Estimated by a model fitted to DFT

Crystal & Symmetry & Case & Method & Result \\
\hline
zinc-blende InP & - & C on P moving with a neighbouring V_P with charge +2 & ML-r2SCAN & migration energy 2.17 eV \\
monoclinic ZrO2 & - & O vacancy next to an extra, interstitial Co atom & ML-HSE06 & binding energy (positive if they attract) (v_O(+2) + Co_i(+2) → v_O–Co_i(+4)) -0.46 eV \\
HfO2 & Pca21 & Sc_Hf substitutional defect with a single I atom replacing O as its nearest neighbour & ML-predicted HSE06 & binding energy for I_O(+1) + Sc_Hf(-1) → I_O–Sc_Hf(0) 0.66 eV \\
Si2N2O & - & N-site S with an adjacent N vacancy [0], orthorhombic & surrogate r2SCAN & migration barrier 4.71 eV \\